ML estimates (not calculations)

Formula, Symmetry, Theory, Predicted minimum direct band gap with spin-orbit coupling [eV]
B₁₄H₁₂Cl₃N₅Os, "C2/c, No. 15", ML-hybrid DFT (HSE06), 3.49
HPt₂S₃, "R3̄m, No. 166", ML-DFT (r2SCAN), 1.23
Fr₂Cs₅O₂Br₃, "I4/mmm, No. 139", ML-r2SCAN+rVV10, 1.01
KBiCaBr₆, "P312, No. 149", ML-hybrid DFT (HSE06), 3.26